Machine-learning estimates, not calculations

fcc Ni(100) on a cubic ZrOS(100) substrate / estimated r²SCAN+rVV10 (remark: this method failed a lab check: work of separation) / work of separation: 2.77 J/m^2
hexagonal Hf5Si3(0001) on a tetragonal Ti4O5(101) substrate / estimated r²SCAN+rVV10 / work of separation: 3.5 J/m^2
I4/mmm Gd2BiO2(103) on I-4 Ni3P(110) / estimated r²SCAN+rVV10 / work of separation: 1.46 J/m^2
rhombohedral Sb2Te3(0001) on a hexagonal ZnS(0001)A substrate / estimated r²SCAN+rVV10 / work of separation: 0.4 J/m^2
rhombohedral B13C2(01-12) on a CaCu5-type YCo5(10-10) substrate / estimated r²SCAN+rVV10 / work of separation: 4.88 J/m^2
cubic KTaO3(100) on an orthorhombic CsO(011) substrate / estimated r²SCAN+rVV10 / work of separation: 0.29 J/m^2
B20 PdGa(110) on a rhombohedral SrCN2(01-12) substrate / estimated r²SCAN+rVV10 (remark: this method failed a lab check: work of separation) / work of separation: 0.76 J/m^2
P63/mmc Ti2GaN(0001) on Pm-3m NdB6(111) / estimated r²SCAN+rVV10 / work of separation: 4.01 J/m^2
Pm-3m HfRu(100) on P4/mbm Ta3B2(100) / estimated r²SCAN+rVV10 / work of separation: 6.32 J/m^2
TiN(001)/MgWO4(010) (wolframite type) / estimated r²SCAN+rVV10 (remark: this method failed a lab check: a work of adhesion's change between two substrates) / work of separation: 0.75 J/m^2
orthorhombic BaCO3(100) on an orthorhombic Ca2Sn(100) substrate / estimated r²SCAN+rVV10 / work of separation: 0.87 J/m^2
hexagonal LaCu2(0001) on a cubic CoSi2(111) substrate / estimated r²SCAN+rVV10 / work of separation: 2.98 J/m^2